# Learned estimates of DFT results for materials that may not exist (not simulated directly)

## glassy La–Si–O–N (19 at.% La, 19 at.% Si, 53.4 at.% O and 8.7 at.% N)
ML-hybrid DFT (HSE06) results
remark: a learned potential made the glass
predicted gap with tail states: 4.7 eV

## amorphous Si16Se64Te20
ML-r²SCAN+D3 results
remark: a learned potential made the glass
predicted gap without tail states: 1.5 eV

## glassy Si24Mg14.1O62
ML-hybrid DFT (HSE06) results
remark: a learned potential made the glass
predicted gap with tail states: 5.5 eV

## glassy Mg18.7Si14.2Al6.5Ti1.2O59.3
ML-DFT (r2SCAN) results
remark: a learned potential made the glass
predicted gap with tail states: 3.8 eV